Estimates, from a fitted model

Columns: ML-estimated bulk modulus K [GPa]; ML-estimated coefficient of thermal conductivity [W/(m K)]; ML-estimated Debye characteristic temperature [K]; ML-estimated formation enthalpy [eV/atom]
BiAsF<sub>7.98</sub>H<sub>0.02</sub>, 24 0.83 209 -2.2
PrInS3, 75 1.12 277 -1.6
Mn3CoO7, 130 4.35 495 -1.8
Al<sub>0.7</sub>Ni<sub>0.3</sub>, 130 53 548 -0.46
K<sub>2</sub>TbPMoO<sub>8</sub>, 43 1.46 320 -2.7
In<sub>5</sub>YbCe, 61 18.3 191 -0.53
YbC<sub>3</sub>O<sub>3</sub>, 58 4.35 312 -1.5
ScHS<sub>2</sub>, 34 4.70 317 -1.4
IrZnCsF<sub>6</sub>, 48 1.38 240 -2.3
Mg<sub>0.3</sub>Co<sub>1.7</sub>Al<sub>4</sub>Ge<sub>5</sub>O<sub>18</sub>, 120 3.81 506 -2.4
Re3Ge6.5Ga0.5, 170 10.6 427 -0.05
GaSrF<sub>5</sub>, 53 2.06 342 -3.5
Fe<sub>2</sub>O<sub>7</sub>Sm<sub>2</sub>Zn, 170 3.86 457 -2.7
LaFe4Cu6P14, 130 3.34 499 -0.42
AlHS<sub>2</sub>, 28 6.8 349 -0.9
Y<sub>1.4</sub>Lu<sub>0.6</sub>Ir<sub>2</sub>O<sub>7</sub>, 200 3.60 385 -2.3
Pb<sub>3</sub>Ca<sub>2</sub>SeS<sub>5</sub>, 47 0.84 220 -1.2
LaMn<sub>0.53</sub>Ga<sub>0.47</sub>O<sub>3</sub>, 160 2.98 426 -3.0
La2IrO8, 80 2.31 306 -2.0
V3GeO (space group Pnma), 190 7.0 445 -1.1
Nb<sub>0.85</sub>Ti<sub>0.15</sub>FeSb, 150 8.8 381 -0.35
Mg<sub>2</sub>B<sub>4</sub>Pd<sub>5</sub>, 170 26.5 351 -0.43
Cs<sub>0.83</sub>Cr<sub>1.7</sub>Rh<sub>0.02</sub>Se<sub>2</sub>, 26 0.91 168 -0.9
Cd<sub>0.2</sub>Au<sub>1.8</sub>, 150 115 161 -0.04